Estimated by a model fitted to DFT

Within ML-HSE06, the Hf_Ga-Li_Ga pair in wurtzite GaN is found to have a complex binding energy, Hf_Ga(+1) + Li_Ga(0) → Hf_Ga–Li_Ga(+1) of 0.29 eV.
A calcium atom occupying a zirconium site next to a Na_Zr substitution in Hf0.5Zr0.5O2 in hafnia's polar orthorhombic form, with Hf and Zr in alternate (001) planes was studied in estimated HSE06, where its binding energy with pair and constituents neutral equals 1.03 eV.
Within ML-estimated HSE06, As on O's site next to interstitial Cu in alpha-Al2O3 is found to have a fixed-charge binding energy (q = +1) of 1.07 eV.
Within ML-HSE06, the first-neighbour pair formed by substitutional P on the Ga site and the V_O defect in β-Ga2O3 is found to have a neutral-state association energy of 0.43 eV.
A complex of N on the As sublattice and Ga on the B sublattice at nearest-neighbour separation in zinc-blende BAs was studied in surrogate HSE06, where its energy gain upon Ga_B(0) + N_As(-1) → Ga_B–N_As(-1) equals 0.78 eV.
An O vacancy beside Cd substituting for Si in alpha-quartz SiO2 [P3221] was studied in ML-predicted HSE06, where its binding energy in the neutral charge state equals 5.87 eV.
A complex of one Li atom in place of a host Ga atom and interstitial Be at nearest-neighbour separation in CuAu-type InGaAs2 (an ordered alloy) was studied in ML-estimated HSE06, where its binding energy when E_F lies at mid-gap equals 1.86 eV.
Within estimated HSE06, the F_Sb substitutional defect immediately neighbouring one Cu atom in an interstitial position in GaSb-I is found to have a pair binding energy at total charge +1 of 0.55 eV.
Fe on Ga's site next to Sb on Ga's site in zinc-blende GaP was studied in ML-HSE06, where its binding energy (positive if they attract) (between neutral defects) equals 0.32 eV.
The first-neighbour pair formed by the Ba_Ga substitutional defect and Ti occupying one Ga site in zinc-blende GaAs was studied in ML-predicted HSE06, where its binding energy for Ba_Ga(0) + Ti_Ga(+1) → Ba_Ga–Ti_Ga(+1) equals 0.3 eV.
Within estimated HSE06, P in place of one Si atom next to substitutional Sn on the Si sublattice in zinc-blende SiGe [F-43m] (an ordered alloy) is found to have a binding energy (positive if they attract) (Fermi level at the valence band's top) of 0.03 eV.
Within ML-estimated HSE06, a complex of Nb substituting for Si and Re at a Si site in Si2N2O [Cmc21] is found to have a binding energy (positive if they attract) (Nb_Si(+1) + Re_Si(0) → Nb_Si–Re_Si(+1)) of 0.55 eV.